At the ML-r2SCAN+rVV10 level, neutral Va_Tm in indium thulium telluride (InTmTe3) (P-31m) (Tm-rich) shows a formation energy of the unrelaxed defect of 6.9 eV.
At the ML-r2SCAN+rVV10 level, neutral Va_Se in tungsten diselenide (P6_3/mmc) (Se-rich) shows a formation energy of the unrelaxed defect of 3.50 eV.